Q: What does ML-r2SCAN meta-GGA give for VMnIrGa (I-4m2)?
A: The interband ε2 (0.75 eV) is 34.6.